These calculated values have been blurred a little, so none is exact

1. beta-silicon nitride, hafnium–oxygen complex (Hf_{Si}–O_{N}): approximate HSE06 (remark: the host may rearrange around Hf_Si–O_N(-1)) (−/3−) charge transition level below the CBM 1.33 eV
2. alpha-quartz germanium dioxide in P3121, phosphorus–vacancy complex (P_{Ge}–V_{Ge}): approximate HSE06 (remark: the host may rearrange around P_Ge–v_Ge(+1); the host may rearrange around P_Ge–v_Ge(0); P_Ge–v_Ge can rearrange into a lower defect) donor ionization energy (+/0) 2.68 eV
3. monoclinic zirconia, nitrogen–strontium complex (N_{O}–Sr_{Zr}): approximate HSE06 (3+/2+) charge transition level below the CBM 3.36 eV
4. ordered Hf0.5Zr0.5O2 in Pc, gallium dopant on a hafnium site (Ga_{Hf}), alloy in an ordered configuration: approximate HSE06 (0/−) charge transition level below the CBM 4.36 eV
5. zirconium silicate in I41/amd, fluorine–vacancy complex (F_{O}–V_{Si}): approximate HSE06 (remark: F_O–v_Si(+1) can rearrange into a lower defect; the host may rearrange around F_O–v_Si(+1); F_O–v_Si can rearrange into a lower defect) donor ionization energy (+/0) 4.21 eV
6. monoclinic hafnium oxide in P21/c, silicon–titanium complex (Si_{Hf}–Ti_{Hf}): approximate HSE06 (0/−) charge transition level below the CBM 2.3 eV
7. beta-gallium oxide, magnesium–hydrogen complex (Mg_{Ga}–H_{i}): approximate HSE06 donor ionization energy (+/0) 3.39 eV
8. wurtzite aluminum nitride in P63mc, silicon–nitrogen complex (Si_{Al}–N_{i}): approximate HSE06 (2+/+) charge transition level below the CBM 4.27 eV
9. zincblende gallium phosphide, sulfur–vacancy complex (S_{P}–V_{Ga}): approximate HSE06 (0/−) charge transition level below the CBM 2.05 eV
10. alpha-quartz SiO2 in P3221, interstitial O next to interstitial O: approximate HSE06 (−/2−) charge transition level below the CBM 2.41 eV
11. c-silicon, selenium at a substitutional site (Se_{Si}): approximate HSE06 (2+/+) charge transition level below the CBM 0.99 eV
12. hafnium silicate in I41/amd, nitrogen–yttrium complex (N_{O}–Y_{Hf}): approximate HSE06 (−/2−) charge transition level below the CBM 4.1 eV